Surrogate-model predictions

Mo$_3$Ga(110) [Pm-3n]/GeTe(11-20) [R3m] interface
functional: ML-estimated r²SCAN+rVV10
remark: this method failed a lab check: work of separation
ideal work of separation (W$_{sep}$): 3.1 J/m2

LiBr(100) [Fm-3m]/Sr$_3$P$_2$O$_8$(01-12) [R-3m] interface
functional: ML-estimated r²SCAN+rVV10
ideal work of separation (W$_{sep}$): 0.5 J/m2

NbSb$_2$(10-1) [C2/m]/Mo$_3$Ga(111) [Pm-3n] interface
functional: ML-estimated r²SCAN+rVV10
ideal work of separation (W$_{sep}$): 2.5 J/m2

PdAs$_2$(100) [Pa-3]/BaO(100) [Fm-3m] interface
functional: ML-estimated r²SCAN+rVV10
remark: this method failed a lab check: work of separation
ideal work of separation (W$_{sep}$): 0.6 J/m2